Within ML-r²SCAN, the CaPd₄Te₂ (211) surface (#136) is found to have a work function of 4.37 eV. A (102̄) slab of HfSe₃ (hafnium triselenide) (#11) was studied in ML-DFT-LDA, where its work function equals 5.36 eV. Within ML-r²SCAN, MgSi₅C₅ (#156) is found to have an electronic permittivity of 7.02. the La₀.₅Y₀.₅Sc₀.₂₅In₀.₇₅O₃/LaInO₃ interface, (001) orientation, at the in-plane lattice constant of NdScO₃ was studied in an ML model of a dielectric-dependent hybrid with spin–orbit coupling (remark: this method failed a lab check), where its hole barrier from the first layer into the second equals -0.08 eV. Within ML-r²SCAN, (Gd,Dy)O_x-inserted amorphous SiO₂/HfO₂ (inserted cations: 50% Gd, 50% Dy) (remark: a learned potential made the glass; this method failed a lab check; the HfO2 is largely crystalline) is found to have a threshold shift of -0.414 V. The point defect Al_Be in BeSiN₂ (beryllium silicon nitride) (#33) was studied in ML-HSE (remark: further charges may be stable), where its transition level above valence band (+1/0) equals 5.93 eV. Ba₇SrSn₄S₁₂ (#178) was studied in ML-r²SCAN+rVV10, where its shear modulus equals 20.0 GPa. Within ML-HSE, TiMnCrCuS₆ (#81) is found to have a predicted band gap of 0.03 eV. KNpS₂(NS₃)₃ (#155) was studied in ML-HSE, where its electronic permittivity equals 3.85. the SrSn₀.₂₅Hf₀.₇₅O₃/SrTiO₃ interface, (001) orientation, at the in-plane lattice constant of KTaO₃ was studied in an ML model of a dielectric-dependent hybrid with spin–orbit coupling (remark: this method failed a lab check), where its hole barrier from the first layer into the second equals -0.87 eV. the Sr₄Te₃Se₃O₁₆ (100) surface (#12) was studied in ML-r²SCAN+U, where its ionization energy equals 6.12 eV. HgB₂Te₄ (#82) was studied in ML-r²SCAN+rVV10 (remark: without LO-TO splitting), where its top optical phonon equals 544 cm-1.